Q: What does ML-r2SCAN meta-GGA give for TlMg2GaO6 [R3]?
A: The hydrostatic d coefficient magnitude is 2.12 pC/N.

Q: What does ML-r²SCAN + spin-orbit coupling give for ordered Sr1.5Ca0.5ClOF [P3m1]?
A: The SOC-induced conduction-band spin splitting is 0.0 meV.

Task: estimate the ML-r2SCAN meta-GGA result for C2H6KNO4S2 [P21/c].
Answer: phonon free energy at 100 K 178.6 meV atom⁻¹

Task: estimate the ML-r²SCAN+rVV10 result for Bi6Ba2Pt [P-31m].
Answer: 450 nm reflectance 54.6 %